Estimates, from a fitted model

Table. ML-estimated lattice constant c [Å].
hexagonal In₂Sr₅Al₂RhClO₁₃ (space group P6₃/mmc) is 15.77
tetragonal CrSbP (space group P4/nmm) is 5.98
hexagonal NbNi₀.₂₅Cu₀.₇₅Pb (space group P6₃/mmc) is 7.59
tetragonal Ga₂RbNaSe₄ (space group I-42d) is 9.56
tetragonal HoSn₂Pd₂ (space group I4/mmm) is 10.95
hexagonal Gd₆Nb₄Fe₄₃ (space group P6₃/mcm) is 6.27
SmSb1.03Te0.97 (space group P4/nmm) is 9.19
hexagonal CsFeI₃ (space group P6₃/mmc) is 6.08
tetragonal BPPt₅ (space group P4/mmm) is 6.04
KBa2Ta3O10 (space group P4/mmm) is 16.11
YGaTe2 (space group I-42d) is 10.63
hexagonal YScSi (space group P-62m) is 8.47
BaSbIO2 (space group I4/mmm) is 15.08
tetragonal Na₁.₉₇Pr₀.₀₃H₄Pt (space group I4/mmm) is 8.26
tetragonal Sn₂H₆Se (space group P4₃2₁2) is 8.37
KHoTe2 (space group R-3m) is 24.96
tetragonal CaCu₁₀Ru₂ (space group P4₂/nnm) is 5.82
CaCoGe (space group P63mc) is 6.90
tetragonal LaMn₂Pt₂ (space group I4/mmm) is 9.30
NdCo6Ge6 (space group P6/mmm) is 7.05
LiCaCoI6 (space group P-31c) is 11.38
hexagonal Y₁₀PdAl₃ (space group P6₃/mmc) is 8.46
MoTaSb (space group P4/nmm) is 7.15
NaPbCO3F (space group P-6m2) is 5.45
hexagonal cobalt(III) bromide (CoBr₃) (space group P6₃/mcm) is 10.11
NdAlGe2 (space group P-3m1) is 9.35
Ho3WO6Cl3 (space group P63/m) is 4.885
tetragonal FeSi₂Y₂ (space group P4/mbm) is 4.656
tetragonal Li₄Nb₁₁Al₂O₂₀F (space group I4/mmm) is 11.73
tetragonal LiFe₂P₂ (space group I4/mmm) is 9.01
rhombohedral SrMgF₆ (space group R-3m) is 9.21
tetragonal Mg₂CoPt (space group P4/mmm) is 5.54